Estimates, from a fitted model

# ML-estimated electronic permittivity; ML-estimated Debye temperature [K]; ML-estimated thermal conductivity k [W/(m K)]; ML-estimated band gap [eV]
rhombohedral MnLa₀.₁Sb₁.₉Te₄ (R3̄m) is 30.6, 170, 1.09, 0.26
rhombohedral Fe12 Mg2 O22 Sr2 (R3̄m) is 4.94, 510, 5.0, 1.9
Ba2 I1 N1 is 5.2, 160, 1.06, 1.9
K₀.₂₅Rb₁.₇₅Sb₄O₁₁ is 3.24, 380, 3.52, 3.3
Ge1 O4 Sn1 is 3.91, 610, 36.9, 4.0
La1 Lu3 O6 is 3.90, 390, 3.26, 5.5
Sm₀.₃₄Nd₀.₆₆ScO₃ is 4.36, 510, 2.33, 5.4
Lu1 O3 Y1 is 3.74, 440, 4.68, 5.9
Al₀.₉₅In₀.₀₅N is 4.27, 880, 30.4, 5.4
In2FeTe4 (Fd-3m) is 9.8, 170, 1.41, 0.80
Nb1 P1 S5 is 5.8, 230, 2.81, 1.9
Co12 Mg2 O22 Sr2 is 5.7, 470, 5.01, 1.3
Ag1 Br2 Cl1 H2 is 3.36, 140, 0.434, 4.0
Cr1 F8 Ga1 K2 is 1.99, 370, 1.67, 4.5
Bi₀.₄Y₀.₆VO₄ is 4.72, 380, 2.40, 2.7
germanium dichloride is 4.44, 180, 1.57, 4.1